Surrogate-model predictions

At the ML-estimated HSE06 level, the Si–Fe complex (SiO–FeHf) in m-hafnium(IV) oxide (remark: shallow levels aren't counted) shows an ε(0/1−) − Ev of 3.58 eV.
According to estimated HSE06, C on O's site next to Sr on Al's site in alpha-Al2O3 (R-3c) (remark: shallow levels aren't counted) has an ε(1−/2−) − Ev of 4.96 eV.